Neural-network predictions for possibly hypothetical materials (not calculations).

ML-r2SCAN+rVV10 gives amorphous Si0.68Sr0.32O0.985N0.463 (remark: a learned potential made the glass) a material density of 3.35 g/cm^3.

ML-r2SCAN+rVV10 gives amorphous As17Ge16S67 (remark: a learned potential made the glass) a material density of 2.75 g/cm^3.